Output of a DFT surrogate for real and hypothetical materials.

When NaLi<sub>3</sub>Al<sub>6</sub>Ga<sub>2</sub>SiRu<sub>3</sub> (I4/mmm) is calculated with ML-r²SCAN, the estimated energy gap is 0.0 eV.

We ran ML-r2SCAN with HSE06 band edges on a P-on-As antisite defect (P<sub>As</sub>) in Be<sub>2</sub>Sn<sub>2</sub>AsP<sub>3</sub> (C2) (optimal growth conditions for forming the defect) (remark: further charges may be stable) and found that its formation energy with the Fermi level at midgap is 0.0 eV.